Machine-learning estimates (not calculations):

single-layer PdS₂ supported on Sc(0001)
functional: ML-r2SCAN+rVV10
work of adhesion W_adh for rigid separation: 6.79 J m⁻²

TbMo5ReSe2S6 (P1)
functional: ML-HSE06 with spin-orbit coupling where it matters, averaged at 300 K, over all directions
direction-averaged hole mass from HSE06: 2.00 m0